Machine-learning estimates for possibly hypothetical materials:

When Cs3Se2H (P21/c) is calculated with ML-r2SCAN+rVV10, the cohesive energy Ec is 2.7 eV/atom.
We ran ML-r2SCAN on La2BaO4 (Cmcm) and found that its cohesive energy Ec is 6.4 eV/atom.
We ran ML-r2SCAN on Hf5TaFe15B9C4 (C2/m) and found that its cohesive energy Ec is 6.1 eV/atom.
When WFeSe4 (P-1) is calculated with ML-r2SCAN, the cohesive energy Ec is 4.2 eV/atom.
When AuCuNbTa (P4mm) is calculated with ML-r2SCAN, the cohesive energy Ec is 5.5 eV/atom.
We ran ML-r2SCAN on Li6Mg6Si6WO23 (Pmna) and found that its cohesive energy Ec is 5.7 eV/atom.
When Ti2Cr4Al3C3 (C2/c) is calculated with ML-r2SCAN, the cohesive energy Ec is 5.2 eV/atom.
When AlPdCs2F7 (Imma) is calculated with ML-r2SCAN, the cohesive energy Ec is 4.4 eV/atom.
We ran ML-r2SCAN on Mo2Co2Al9Y11 (Cmmm) and found that its cohesive energy Ec is 4.5 eV/atom.
We ran ML-r2SCAN on Al4Pt4PdRu2Y (I4/mmm) and found that its cohesive energy Ec is 5.8 eV/atom.
We ran ML-r2SCAN on Y2Pt3AuGa4 (P-4m2) and found that its cohesive energy Ec is 5.0 eV/atom.
We ran ML-r2SCAN+rVV10 on Zr3C16Cl12O8 (P21) and found that its cohesive energy Ec is 5.6 eV/atom.